Formula & Symmetry & Theory & Remark & Result \\
\hline
amorphous Co27Ni38P35 alloy & - & ML-DFT-r2SCAN & a learned potential made the glass & mass per unit volume 7.30 g/cm³ \\
Mg3TiGa4PtAu2 & Pnma & ML-DFT-r2SCAN & - & estimated E_g 0.00 eV \\
Pnma TiSi(110) on R3m MoS2(0001) & - & ML-r2SCAN+rVV10 & this method failed a lab check & work of separation per unit area 0.74 J/m² \\
a-Ga4S41Sb29Te26 & - & an ML model of a learned potential & - & density (d) 4.77 g/cm³ \\